# Properties predicted by machine learning for real and hypothetical materials

Task: estimate the ML-r2SCAN meta-GGA result for Cs2PdF4 (space group P4/mmm) (evaluated at temperature T = 300 K).
Answer: monoisotopic lattice thermal conductivity 0.88 W/mK

Q: What does ML-r2SCAN meta-GGA give for Co3InH (space group P6_3/mmc)?
A: The room-temperature resistivity is 24.3 μΩ cm.

Q: What does ML-r²SCAN+rVV10 give for amorphous Si0.689N0.311:H (39 at.% H, ρ = 1.859 g/cm³) (remark: a learned potential made the glass)?
A: The formation energy is -0.27 eV per atom.

Task: estimate the ML-r2SCAN meta-GGA result for Cu2In3NbS8 (space group C2).
Answer: E_f -0.73 eV per atom